Predictions of a model fitted to DFT for materials that may not exist (not first-principles results):

compound  space group  case  method  remark  result
CdCr2O7  P21  -  ML-r2SCAN meta-GGA  -  average ħω_LO 38.8 meV
Sr2Zr4Mn9In3Pt6  P4/mmm  -  ML-r2SCAN meta-GGA  -  ε″ (interband, 2 eV) 19.5
HgBe4Te4  R3m  Te-on-Be antisite, in the growth that favours it most  ML-r2SCAN+rVV10 with HSE06 band edges  further charges may be stable  formation energy (charge +1, Fermi level at VBM) 2.23 eV
Sm2Ge4Zn3  Cmce  -  ML-r2SCAN meta-GGA  -  unscreened intraband plasma energy 4.04 eV